# Estimates from a network trained on simulations for real and hypothetical materials (not calculations)

| Crystal | Symmetry | Functional | Result |
|---|---|---|---|
| Zn$_{2}$OTe | I$\bar{4}$2d, tetragonal | ML-DFT-r2SCAN | ε$_{inf}$ 7.70 |
| Sr$_{3}$Ga$_{4}$O$_{9}$ | R32, rhombohedral | ML-DFT-r2SCAN | bulk modulus K 94 GPa |